Estimates, from a fitted model

Each compound, then its ML-estimated Knoop hardness [GPa]
Ti0.92Zr0.08, 2.6
Os2Ba, 4.8
Ti0.54Al0.46N, 25
Ta0.01Ti0.05Nb1.88Fe0.12Pb0.95O6 (space group R3), 4.5
Ta0.55V0.45Si, 14
Cd4La, 1.5
TmAl3C3, 12
Ti6Si2Sn3C5, 4.6